Surrogate-model predictions

crystal, space group, system, method, result
4H-SiC, -, Co atom occupying a C site paired with a Be_i interstitial, ML-estimated HSE06, fixed-charge binding energy for Co_C(+1) + Be_i(+2) → Co_C–Be_i(+3) 0.09 eV
monoclinic HfO2, -, nearest-neighbour pair of substitutional W on the Hf site and Ti on the Hf sublattice, ML-estimated HSE06, neutral-state association energy 0.12 eV
Al2O3, R-3c, "W migration by the interstitial mechanism, corundum, charge 0", ML-predicted r2SCAN, rate-limiting migration barrier 2.5 eV